Output of a DFT surrogate (not first-principles results)

[ML-r²SCAN] MnRuPtZn (F-43m): plasma frequency ω_p = 3.52 eV
[ML-r2SCAN with HSE06 band edges] CdAl2S4 (Fddd), C on S's site, in the growth that favours it most (remark: further charges may be stable): defect formation energy with E_F halfway between the VBM and CBM = 3.67 eV
[ML-r2SCAN+rVV10] Ag(111) on PbO(001) (litharge structure) (remark: this method failed a lab check): ideal work of separation (W_sep) = 0.56 J/m²
[ML-r²SCAN] tetragonal ScNbTcIn (001) (I-4m2): workfunction = 3.56 eV
[ML-r2SCAN+rVV10] orthorhombic LiZn2InSeS3 (Pmn2_1): rigidity modulus = 23.8 GPa
[ML-r²SCAN] monoclinic GdY3HfHO8 (P2_1/m): effective mass of holes = 7.7 m_e
[ML-r²SCAN] Cs2Al(NO3)5 (P3121), (20-21) surface: ionization potential (IP) = 6.79 eV
[ML-HSE06 + spin-orbit coupling] MgS/In0.625Al0.375As on InP(001) (remark: this method failed a lab check): conduction band discontinuity ΔE_c (positive if higher in the second layer) = -0.76 eV